Predictions of a model fitted to DFT:

Calculations on MnCaSiS4 (No. 4) with ML-HSEsol yield an electronic permittivity of 4.84.
With ML-HSE06, we obtain for Zn replacing vanadium (Zn_{V}) in Sr2V2O7 (strontium vanadium oxide) (No. 12) (remark: further charges may be stable) a transition level above valence band (+1/0) of 1.86 eV.
With ML-HSE06, we obtain for S4FN6 (Pnnm) an estimated band gap of 1.94 eV.
Calculations on SbTi deposited on ZrO2 with ML-r²SCAN (remark: a learned potential made the glass; this method failed a lab check) yield an effective work function of 3.92 eV.
Calculations on BiV4PuCs2O13 (No. 216) with ML-r2SCAN+U yield a hole mass of 22.6 m_e.
With ML-r2SCAN+rVV10, we obtain for CaSi2S5 (Pmmn) an electron effective mass of 0.89 m_e.
Calculations on Bi on Sr's site in SrBi6V4O20 (P-1) with ML-HSE06 (remark: further charges may be stable) yield a transition level above valence band (+1/0) of 2.89 eV.
With ML-r2SCAN with HSE06 band edges, we obtain for a native Nb interstitial (Nb_{i}) in La7Nb3O18 (lanthanum niobium oxide) (No. 10) (in the growth that favours it most) (remark: further charges may be stable) a formation energy with Fermi level in mid gap of -1.42 eV.
With ML-r2SCAN+rVV10, we obtain for the Li2CO3(001)–AgMg(110) interface (remark: this method failed a lab check) a work of separation of 0.37 J/m².
With ML-r2SCAN with HSE06 band edges, we obtain for AlGaSb2(001) with a VIr overlayer (remark: this method failed a lab check) an electron barrier of 0.55 eV.
With ML-r²SCAN, we obtain for Ca8Hf2Mg3Ti2Pd (C2) a plasma frequency of 1.71 eV.
Calculations on Sc3CSe (No. 63) with ML-GGA-PBEsol yield a resistivity at 300 K of 50 μΩ cm.